Properties predicted by machine learning for known or invented materials:

compound	functional	remark	predicted Tauc optical gap [eV]
Si–B–Ba–O glass (24.5 at.% Si, 6.5 at.% B, 5.1 at.% Ba and 63.9 at.% O)	ML-r2SCAN with HSE06's shift	a learned potential made the glass; this method failed a lab check	6.73
Al–Hf–Zn–Si–O–N glass (29.5 at.% Al, 6.4 at.% Hf, 2.4 at.% Zn, 1.6 at.% Si, 55.3 at.% O and 4.8 at.% N)	ML-r2SCAN with HSE06's shift	a learned potential made the glass; this method failed a lab check	5.15
K–Y–Si–O–N glass (30.3 at.% K, 13.8 at.% Y, 9 at.% Si, 32.8 at.% O and 14.1 at.% N)	ML-r2SCAN with HSE06's shift	a learned potential made the glass; this method failed a lab check	3.03
amorphous Pt39Bi23Al21Si17 oxide	ML-r2SCAN with HSE06's shift	a learned potential made the glass; this method failed a lab check	3.80
Ga–Bi–O–N glass (24.1 at.% Ga, 21.4 at.% Bi, 27.3 at.% O and 27.3 at.% N)	ML-r2SCAN with HSE06's shift	a learned potential made the glass; this method failed a lab check	2.38
Si–B–Y–Al–O–N glass (15.6 at.% Si, 12.3 at.% B, 8 at.% Y, 6.3 at.% Al, 30.6 at.% O and 27.1 at.% N)	ML-r2SCAN with HSE06's shift	a learned potential made the glass; this method failed a lab check	4.67
Ta–Hf–Ba–O glass (19.1 at.% Ta, 6.8 at.% Hf, 6.5 at.% Ba and 67.7 at.% O)	ML-r2SCAN with HSE06's shift	a learned potential made the glass; this method failed a lab check	4.92
Ti–Ba–Ta–O glass (28.2 at.% Ti, 4.1 at.% Ba, 2.1 at.% Ta and 65.6 at.% O)	ML-r2SCAN with HSE06's shift	a learned potential made the glass; this method failed a lab check	4.13
CaSbSe glass (atomic ratio Ca:Sb:Se = 15:37:48)	ML-r2SCAN with HSE06's shift	a learned potential made the glass; this method failed a lab check	1.22
Ta–Ti–Hf–O glass (17.6 at.% Ta, 8.2 at.% Ti, 4.6 at.% Hf and 69.6 at.% O)	ML-r2SCAN with HSE06's shift	a learned potential made the glass; this method failed a lab check	4.38
B–Li–Al–O glass (30 at.% B, 12.1 at.% Li, 2.7 at.% Al and 55.2 at.% O)	ML-r2SCAN with HSE06's shift	a learned potential made the glass; this method failed a lab check	7.39
Si–Ti–O glass (24 at.% Si, 9.3 at.% Ti and 66.7 at.% O)	ML-r2SCAN with HSE06's shift	a learned potential made the glass; this method failed a lab check	4.87
amorphous Ni60Ti27Si13 oxide	ML-r2SCAN with HSE06's shift	a learned potential made the glass; this method failed a lab check	4.10
Sn–Zn–Ga–O glass (25 at.% Sn, 6.5 at.% Zn, 4.7 at.% Ga and 63.7 at.% O)	ML-r2SCAN with HSE06's shift	a learned potential made the glass; this method failed a lab check	2.25
amorphous Zr80Fe12Mg8 oxide	ML-r2SCAN with HSE06's shift	a learned potential made the glass; this method failed a lab check	4.62
Ta–Ti–Bi–O glass (14 at.% Ta, 12.4 at.% Ti, 5.4 at.% Bi and 68.1 at.% O)	ML-r2SCAN with HSE06's shift	a learned potential made the glass; this method failed a lab check	4.08
Si–Ta–O glass (20.1 at.% Si, 11.3 at.% Ta and 68.6 at.% O)	ML-r2SCAN with HSE06's shift	a learned potential made the glass; this method failed a lab check	5.26
amorphous Zr88Te12 oxide	ML-r2SCAN with HSE06's shift	a learned potential made the glass; this method failed a lab check	4.45
Hf–Sc–O–N glass (35.6 at.% Hf, 3.5 at.% Sc, 29.8 at.% O and 31.1 at.% N)	ML-r2SCAN with HSE06's shift	a learned potential made the glass; this method failed a lab check	3.19
Al–Zr–Hf–Ti–O glass (13.9 at.% Al, 11.8 at.% Zr, 8.2 at.% Hf, 1.8 at.% Ti and 64.3 at.% O)	ML-r2SCAN with HSE06's shift	a learned potential made the glass; this method failed a lab check	4.66
BaTeSe glass (atomic ratio Ba:Te:Se = 16:8:76)	ML-r2SCAN with HSE06's shift	a learned potential made the glass; this method failed a lab check	1.44
La–Ti–Si–O–N glass (37.35 at.% La, 2.01 at.% Ti, 0.8 at.% Si, 56.25 at.% O and 3.59 at.% N)	ML-r2SCAN with HSE06's shift	a learned potential made the glass; this method failed a lab check	3.66
amorphous Fe60Bi20Nb20 oxide	ML-r2SCAN with HSE06's shift	a learned potential made the glass; this method failed a lab check	3.75
AgTeSe glass (atomic ratio Ag:Te:Se = 53:42:5)	ML-r2SCAN with HSE06's shift	a learned potential made the glass; this method failed a lab check	0.83